{"compound": "largely disordered Pb3Ru on a ZrO2 substrate", "method": "ML-r2SCAN", "remark": "a learned potential made the glass; this method failed a lab check", "effective work function (EWF) [eV]": 4.11}
{"compound": "PbTi0.5Zr0.5O3–LaIn0.75Al0.25O3 heterointerface, coherently strained to (001)-oriented SrTiO3", "method": "an ML model of a dielectric-dependent hybrid + SOC", "remark": "this method failed a lab check", "conduction band offset (LaAl0.25In0.75O3 relative to PbZr0.5Ti0.5O3) [eV]": 1.50}
{"compound": "Zr7NiTe3", "space_group": "P4/ncc", "method": "ML-r2SCAN", "estimated bandgap [eV]": 0.00}
{"compound": "C2Te", "space_group": "Cmcm, no. 63", "method": "ML-HSE06", "electronic contribution to the dielectric constant": 7.69}
{"compound": "Ag5InSi2", "space_group": "Immm, no. 71", "method": "ML-r2SCAN", "enthalpy of formation [eV/atom]": 0.15}
{"compound": "Rh(001) deposited on SrF2(110)", "method": "ML-r2SCAN+rVV10 with HSE06 band edges", "Schottky barrier to the conduction band [eV]": 4.15}
{"compound": "Ta3Mn2Ge3", "space_group": "P63/mcm", "method": "ML-PBEsol", "elastic shear modulus [GPa]": 89}
{"compound": "Pb(111) on LaAlO3(10−10) (rhombohedral perovskite structure)", "method": "ML-r2SCAN+rVV10", "remark": "this method failed a lab check", "ideal work of separation (W_sep) [J/m²]": 0.47}
{"compound": "Br3CoGd7I9", "space_group": "P3_2, no. 145", "method": "ML-r2SCAN+rVV10", "effective mass (holes) [m_e]": 4.4}
{"compound": "LaGa3", "space_group": "P63/mmc", "system": "(10-12) surface", "method": "ML-r2SCAN", "WF [eV]": 3.57}
{"compound": "Ge2NNi", "space_group": "P6_3/mmc, no. 194", "system": "(10-10) surface plane", "method": "ML-RPBE", "RPBE adsorption energy of C [eV]": 3.60}
{"compound": "Mn3VSe4", "space_group": "Cmm2", "method": "ML-r2SCAN and r2SCAN+rVV10", "static ε_r": 9.3}